Machine-learning estimates for materials that may not exist (not first-principles results):

ML-r2SCAN+rVV10 with HSE06 band edges predicts that a sulfur antisite on the tellurium site (S_{Te}) in Ag2CdGeTe2S2 in C2 (optimal growth conditions for forming the defect) (remark: further charges may be stable) has a formation energy with Fermi level in mid gap of 0.02 eV.
ML-r2SCAN with HSE06 band edges predicts that indium at the tin position (In_{Sn}) in BaSn2O3 in C2/c (optimal growth conditions for forming the defect) (remark: further charges may be stable) has a formation energy with Fermi level in mid gap of 0.51 eV.
an ML model of the study of a defect (r2SCAN, against HSE06's band edges) gives interstitial O in MgTeO3 in Pbca (remark: further charges may be stable) a defect's formation energy in mid-gap, under the growth that favours it of 1.81 eV.
ML-r2SCAN with HSE06 band edges gives a missing phosphorus atom (V_{P}) in MnP4 in P-1 (optimal growth conditions for forming the defect) (remark: further charges may be stable) a formation energy with Fermi level in mid gap of 2.60 eV.